These calculated values have been blurred a little, so none is exact

[approximate HSE06] zinc-blende GaP in F-43m, Mg on Ga's site next to interstitial H: (0/−2) level's depth below the conduction band minimum = 0.87 eV
[approximate HSE06] alpha-quartz GeO2 in P3121, P on Ge's site next to Y on Ge's site: (+1/0) level's depth below the conduction band minimum = 3.61 eV
[approximate HSE06] molybdenite (molybdenum disulfide) in P63/mmc, F-N pair (FS–NS): (0/−1) level's depth below the conduction band minimum = 0.88 eV
[approximate HSE06] β-Ga2O3 in C2/m, Ca on Ga's site next to interstitial Li: (+1/0) level's depth below the conduction band minimum = 2.87 eV